orthorhombic DySnSc(131) slab (Cmcm, No. 63) | ML-r2SCAN+rVV10 | work function φ: 3.76 eV
cubic PAuSe3(111) slab (I23, No. 197) | ML-r2SCAN+rVV10 | ionization potential (IP): 5.59 eV
tetragonal SnO2(101) with a rhombohedral KPrS2(10-14) overlayer | ML-r2SCAN+rVV10 with HSE06 band edges (remark: 4f levels left out) | barrier height for holes going from KPrS2 to SnO2: 1.67 eV
monoclinic Ba2SnWO6(10-1) slab (P21/c, No. 14), from the bulk band edges | ML-r2SCAN+U | ionization potential (IP): 4.43 eV
La0.65Y0.26Al0.09O1.5 glass | ML-r2SCAN+rVV10 (remark: a learned potential made the glass) | energy of formation from the elements: -3.68 eV atom⁻¹
Ga(010)/NiSi(011) stack | ML-r2SCAN+rVV10 (remark: this method failed a lab check) | ideal work of separation (W_sep): 2.25 J/m²
Sc2Au3GaSb4 (P-4m2) | ML-r2SCAN+rVV10 | free-carrier plasma frequency: 3.70 eV
Ta0.79Si0.21O2.395 glass | ML-r2SCAN+rVV10 (remark: a learned potential made the glass) | energy of formation from the elements: -3.01 eV atom⁻¹